Estimated by a model fitted to DFT

1. SiC (P63mc), Fe migration by the vacancy mechanism, 4H, on Si's site, paired with a vacancy of Si, charge 0: ML-estimated HSE06 migration barrier 4.89 eV
2. bixbyite In2O3 (Ia-3), Li on In's site next to N on O's site: ML-HSE06 (remark: shallow levels aren't counted) (+4/+3) charge transition level above the VBM 0.74 eV
3. zinc-blende Si$_{0.5}$Ge$_{0.5}$, ($\mathrm{B_{Si}}$ + $\mathrm{C_{Ge}}$) complex, atomically ordered alloy: estimated HSE06 E$_b$ for $\mathrm{B_{Si}}^{-1}$ + $\mathrm{C_{Ge}}^{0}$ → ($\mathrm{B_{Si}}$-$\mathrm{C_{Ge}}$)$^{-1}$ (positive means attraction) -0.48 eV
4. wurtzite GaN (P6$_3$mc, No. 186), ($\mathrm{Mn_{Ga}}$ + $\mathrm{K_{i}}$) complex: ML-predicted HSE06 E$_b$ for $\mathrm{Mn_{Ga}}^{+1}$ + $\mathrm{K_{i}}^{+1}$ → ($\mathrm{Mn_{Ga}}$-$\mathrm{K_{i}}$)$^{+2}$ (positive means attraction) -0.14 eV
5. monoclinic ZrO$_2$ (P2$_1$/c, No. 14), ($\mathrm{Re_{Zr}}$ + $\mathrm{Sc_{Zr}}$) complex: ML-HSE06 E$_b$ for neutral pair from neutral constituents (positive means attraction) 3.39 eV
6. sapphire (Al$_2$O$_3$), ($\mathrm{B_{Al}}$ + $\mathrm{Hf_{Al}}$) complex: surrogate HSE06 E$_b$ for $\mathrm{B_{Al}}^{+1}$ + $\mathrm{Hf_{Al}}^{+1}$ → ($\mathrm{B_{Al}}$-$\mathrm{Hf_{Al}}$)$^{+2}$ (positive means attraction) 0.15 eV
7. ferroelectric orthorhombic HfO$_2$, ($\mathrm{K_{Hf}}$ + $\mathrm{Y_{Hf}}$) complex: ML-HSE06 E$_b$ for $\mathrm{K_{Hf}}^{+1}$ + $\mathrm{Y_{Hf}}^{0}$ → ($\mathrm{K_{Hf}}$-$\mathrm{Y_{Hf}}$)$^{+1}$ (positive means attraction) 0.35 eV
8. HfZrO4 (Pc), I on O's site next to Ta on Hf's site, an ordered alloy: ML-estimated HSE06 E$_b$ for $\mathrm{I_{O}}^{-1}$ + $\mathrm{Ta_{Hf}}^{-3}$ → ($\mathrm{I_{O}}$-$\mathrm{Ta_{Hf}}$)$^{-4}$ (positive means attraction) 1.18 eV
9. zinc-blende AlAs (F-43m, No. 216), ($\mathrm{Te_{As}}$ + $\mathrm{Na_{i}}$) complex: ML-predicted HSE06 E$_b$ for neutral pair from neutral constituents (positive means attraction) -0.06 eV
10. wurtzite AlN (P63mc), Mn on Al's site next to Zr on Al's site: ML-estimated HSE06 E$_b$ for $\mathrm{Mn_{Al}}^{+1}$ + $\mathrm{Zr_{Al}}^{+1}$ → ($\mathrm{Mn_{Al}}$-$\mathrm{Zr_{Al}}$)$^{+2}$ (positive means attraction) -0.34 eV
11. diamond-cubic Ge, ($\mathrm{V_{Ge}}$ + $\mathrm{Be_{i}}$) complex: surrogate HSE06 (remark: shallow levels aren't counted) acceptor ionization energy (0/-1) 0.21 eV
12. zinc-blende ZnS (F-43m, No. 216), ($\mathrm{O_{S}}$ + $\mathrm{Be_{i}}$) complex: ML-HSE06 E$_b$ for $\mathrm{O_{S}}^{0}$ + $\mathrm{Be_{i}}^{0}$ → ($\mathrm{O_{S}}$-$\mathrm{Be_{i}}$)$^{0}$ (positive means attraction) 0.67 eV
13. beta-Si$_3$N$_4$ (P6$_3$/m, No. 176), ($\mathrm{Sn_{Si}}$ + $\mathrm{Cr_{i}}$) complex: estimated HSE06 E$_b$ for Fermi energy at the valence band edge (positive means attraction) 0.12 eV
14. hexagonal La$_2$O$_3$, ($\mathrm{Mg_{La}}$ + $\mathrm{Sn_{La}}$) complex: ML-HSE06 (remark: shallow levels aren't counted) (+2/0) charge transition level below the CBM 4.54 eV
15. wurtzite ZnO (P6$_3$mc, No. 186), ($\mathrm{Mg_{Zn}}$ + $\mathrm{Mg_{Zn}}$) complex: estimated HSE06 E$_b$ for $\mathrm{Mg_{Zn}}^{0}$ + $\mathrm{Mg_{Zn}}^{0}$ → ($\mathrm{Mg_{Zn}}$-$\mathrm{Mg_{Zn}}$)$^{0}$ (positive means attraction) -0.01 eV
16. BN (F-43m, No. 216), ($\mathrm{Lu_{B}}$ + $\mathrm{H_{i}}$) complex: ML-HSE06 E$_b$ for $\mathrm{Lu_{B}}^{0}$ + $\mathrm{H_{i}}^{-1}$ → ($\mathrm{Lu_{B}}$-$\mathrm{H_{i}}$)$^{-1}$ (positive means attraction) 0.9 eV
17. SiO$_2$ (P3$_2$21, No. 154), $\mathrm{Hf_{i}}$ diffusion, α-quartz, neutral charge state: estimated r²SCAN migration barrier 1.34 eV
18. LaAlO$_3$ (R-3c, No. 167), $\mathrm{S_{i}}$ diffusion, rhombohedral, neutral charge state: ML-predicted r²SCAN migration barrier 1.21 eV
19. C (Fd-3m, No. 227), diffusion of the $\mathrm{Zn_{C}}$-$\mathrm{V_{C}}$ complex, diamond-cubic, 2+ charge state: ML-predicted r²SCAN migration barrier 7.23 eV
20. zinc-blende InP, ($\mathrm{As_{P}}$ + $\mathrm{Re_{In}}$) complex: estimated HSE06 E$_b$ for Fermi energy at the conduction band edge (positive means attraction) 0.26 eV
21. GaAs (F-43m), Mn migration by the vacancy mechanism, zinc-blende, on Ga's site, paired with a vacancy of Ga, charge -3: estimated r²SCAN migration barrier 1.98 eV
22. diamond cubic Si, ($\mathrm{Li_{Si}}$ + $\mathrm{Te_{Si}}$) complex: ML-HSE06 (remark: shallow levels aren't counted) donor ionization energy (+1/0) 0.38 eV
23. beta-Ga$_2$O$_3$, ($\mathrm{Hf_{Ga}}$ + $\mathrm{Mn_{i}}$) complex: estimated HSE06 E$_b$ for $\mathrm{Hf_{Ga}}^{+1}$ + $\mathrm{Mn_{i}}^{0}$ → ($\mathrm{Hf_{Ga}}$-$\mathrm{Mn_{i}}$)$^{+1}$ (positive means attraction) 0.02 eV
24. 2H-MoS2 (P63/mmc), Cl on S's site next to interstitial Ni: ML-predicted HSE06 (remark: shallow levels aren't counted) acceptor ionization energy (0/-1) 1.43 eV